Surrogate-model predictions for real and hypothetical materials (not simulated directly)

Within ML-r2SCAN, the (310) NiMn$_3$ surface [Fm-3m] is found to have a surface energy of 1.85 J/m2. BiCu$_4$AuP$_2$ [R-3m] was studied in ML-r2SCAN, where its plasma frequency equals 5.44 eV. the GaN/Mg$_{0.125}$Cd$_{0.25}$Zn$_{0.625}$O interface on GaN(0001) was studied in ML-HSE06+SOC (remark: this method failed a lab check), where its electron barrier from the first layer into the second equals -0.77 eV. PtPd$_9$Ni$_2$ [P4/mmm] was studied in ML-r2SCAN, where its shear modulus equals 61 GPa.